Surrogate-model predictions

film of W(110) (Im3̄m) on AgInTe₂(001) (I4̄2d) by ML-r2SCAN+rVV10 (remark: this method failed a lab check: work of separation) -> interfacial work of separation 2.37 J/m2
film of AuSn(101̄1) (P6₃/mmc) on SmRh(111) (Pm3̄m) by ML-r2SCAN+rVV10 -> interfacial work of separation 2.66 J/m2
P21/c MoO2(010) on Pm-3m BaMoO3(110) by ML-r2SCAN+rVV10 -> interfacial work of separation 1.69 J/m2
Fm-3m NbN(100) on Cmc21 WP2(010) by ML-r2SCAN+rVV10 -> interfacial work of separation 1.83 J/m2
film of NiAl(110) (Pm3̄m) on NiB(010) (Cmcm) by ML-r2SCAN+rVV10 -> interfacial work of separation 3.09 J/m2
film of Nb₅Ge₃(110) (I4/mcm) on Ca₂Al₂O₅(010) (Ima2) by ML-r2SCAN+rVV10 (remark: this method failed a lab check: work of separation) -> interfacial work of separation 2.29 J/m2
film of La₂O₃(0001) (P3̄m1) on AlAsO₄(0001) (P3₁21) by ML-r2SCAN+rVV10 -> interfacial work of separation 1.34 J/m2
film of TaNi₂(110) (I4/mmm) on Sb₂S₃(100) (Pnma) by ML-r2SCAN+rVV10 (remark: this method failed a lab check: work of separation) -> interfacial work of separation 2.35 J/m2
film of YSi₂(112̄0) (P6/mmm) on Ti₅Al₂C₃(0001) (R3̄m) by ML-r2SCAN+rVV10 -> interfacial work of separation 3.15 J/m2
film of LiBr(100) (Fm3̄m) on PtP₂(100) (Pa3̄) by ML-r2SCAN+rVV10 -> interfacial work of separation 0.53 J/m2
film of HfTe₂(0001) (P3̄m1) on KH(110) (Fm3̄m) by ML-r2SCAN+rVV10 (remark: this method failed a lab check: work of separation) -> interfacial work of separation 0.3 J/m2
film of Cu₂SnS₃(010) (Cc) on Sb₂S₃(100) (Pnma) by ML-r2SCAN+rVV10 -> interfacial work of separation 0.42 J/m2
film of WS₂(0001) (P6₃/mmc) on NdBO₃(011) (Pnma) by ML-r2SCAN+rVV10 -> interfacial work of separation 0.4 J/m2
Fm-3m HoS(100) on P21212 Pd7Se4(010) by ML-r2SCAN+rVV10 -> interfacial work of separation 1.97 J/m2
film of Nb₃Sn(100) (Pm3̄n) on NbIr₃(110) (Pm3̄m) by ML-r2SCAN+rVV10 -> interfacial work of separation 5.54 J/m2
film of Ta(100) (Im3̄m) on LaAlO₃(011̄2) (R3̄c) by ML-r2SCAN+rVV10 (remark: this method failed a lab check: work of separation) -> interfacial work of separation 1.77 J/m2
film of CoAl(110) (Pm3̄m) on Ba₂NF(011̄2) (R3̄m) by ML-r2SCAN+rVV10 (remark: this method failed a lab check: work of separation) -> interfacial work of separation 0.74 J/m2
film of LiTl(100) (Pm3̄m) on PtCoO₂(0001) (R3̄m) by ML-r2SCAN+rVV10 -> interfacial work of separation 4.3 J/m2
film of ZrH₂(101) (I4/mmm) on SnO₂(101) (P4₂/mnm) by ML-r2SCAN+rVV10 (remark: this method failed a lab check: work of separation) -> interfacial work of separation 3.31 J/m2
film of MgAg(111) (Pm3̄m) on AlAs(110) (F4̄3m) by ML-r2SCAN+rVV10 (remark: this method failed a lab check: work of separation) -> interfacial work of separation 1.25 J/m2
Pb(001) deposited on CoSi(001) by ML-r2SCAN+rVV10 (remark: this method has passed no lab check, and failed one on pairs that react) -> interfacial work of separation 1.54 J/m2
film of HfZrO₄(001) (P1̄) [baddeleyite (001)] on CdP₂(010) (Pna2₁) by ML-r2SCAN+rVV10 -> interfacial work of separation 0.65 J/m2
P63/mmc Mg(0001) on Pm-3n Mo3Ga(110) by ML-r2SCAN+rVV10 -> interfacial work of separation 2.72 J/m2
film of MoC(112̄0) (P6̄m2) on NbN(101̄0) (P6̄m2) by ML-r2SCAN+rVV10 -> interfacial work of separation 3 J/m2
film of Pd₄S(100) (P4̄2₁c) on MoN(101̄1) (P6₃mc) by ML-r2SCAN+rVV10 -> interfacial work of separation 3.09 J/m2
film of LaB₆(111) (Pm3̄m) on InP(110) (F4̄3m) by ML-r2SCAN+rVV10 (remark: this method failed a lab check: work of separation) -> interfacial work of separation 0.81 J/m2
film of TaNi₃(010) (Pmmn) on MgF₂(101) (P4₂/mnm) by ML-r2SCAN+rVV10 (remark: this method failed a lab check: work of separation) -> interfacial work of separation 1.14 J/m2
film of TaSi₂(101̄0) (P6₄22) on RbSmSe₂(101̄4) (R3̄m) by ML-r2SCAN+rVV10 (remark: this method failed a lab check: work of separation) -> interfacial work of separation 1.28 J/m2
film of MgV₂O₆(101̄) (C2/m) on ZnF₂(110) (P4₂/mnm) by ML-r2SCAN+rVV10 -> interfacial work of separation 0.67 J/m2
P63/mmc Be(0001) on C2/c BiO2(111) by ML-r2SCAN+rVV10 (remark: this method failed a lab check: work of separation) -> interfacial work of separation 5.23 J/m2
film of ZrB₁₂(100) (Fm3̄m) on NaI(100) (Fm3̄m) by ML-r2SCAN+rVV10 (remark: this method failed a lab check: work of separation) -> interfacial work of separation 0.43 J/m2
film of Mg(101̄0) (P6₃/mmc) on W₂C(010) (Pbcn) by ML-r2SCAN+rVV10 -> interfacial work of separation 3.21 J/m2